# Approximate values from a learned model for real and hypothetical materials

Q: What does ML-r2SCAN+rVV10 with HSE06 band edges give for substitutional Mn on the Cu site in monoclinic BeCuO2 (Cm) (remark: further charges may be stable)?
A: The E(0/-1) - E_VBM is 2.95 eV.

Task: estimate the ML-r²SCAN result for the neutral Br vacancy in hexagonal ScBrZn (P-62m) (under bromine-rich conditions).
Answer: E_form 2.91 eV

Task: estimate the ML-HSE06 result for hexagonal AgBiOS (P6_3mc).
Answer: clamped-ion dielectric permittivity ε(∞) 8.4

Q: What does ML-r2SCAN+rVV10 with HSE06 band edges give for a native F interstitial in monoclinic thallous hexafluorophosphate (C2/c) (remark: further charges may be stable)?
A: The E(+1/0) - E_VBM is 1.22 eV.

Q: What does ML-r²SCAN give for the a-SiO2/a-HfO2 interface with Sr–Ti oxide interlayer (cation ratio 50:50, total cation dose 10.9×10¹⁴ cm⁻²) (remark: a learned potential made the glass; this method failed a lab check; the HfO2 is largely crystalline)?
A: The Vt shift is -0.628 V.

Task: estimate the ML-r²SCAN result for SrPt(PO4)2 (C2/m) (at 300 K).
Answer: kL (no isotope scattering) 2.81 W m-1 K-1

Task: estimate the ML-r²SCAN result for an isolated Ga solute atom in tetragonal elemental tin (I4_1/amd).
Answer: solution energy E_sol (elemental solute reference) 0.26 eV

Q: What does ML-r²SCAN give for the (11-23) facet of rhombohedral In2SbP (R3m)?
A: The WF is 4.51 eV.